## Pd2Pt4NiMg (P-3m1)
ML-r2SCAN results
interband ε2 (5 eV): 5.10

## AlSi5B23 (P1)
ML-r2SCAN+rVV10 results
hole density of states mass: 2.00 m_e

## Sc2In3 (Fdd2)
ML-r2SCAN results
least unscreened plasma energy over polarisations: 2.73 eV

## Ba7CaPb4S16 (P31m)
ML-r2SCAN+rVV10 results
estimated least direct gap slope with log volume: -0.40 eV

## InGaS2 (I4/mcm)
ML-r2SCAN results
vibrational free energy (200 K): 7.2 meV/atom

## RuAsTaSe6 (Pmn21)
ML-r2SCAN results
magnetic moment: 0.000 μB per atom

## YGa8 (I4/mmm)
ML-r2SCAN results
interband ε2 (1 eV): 99

## LaGaHfO5 (110) surface (C2/c)
ML-r2SCAN results
tensile surface stress averaged over directions: 0.23 N/m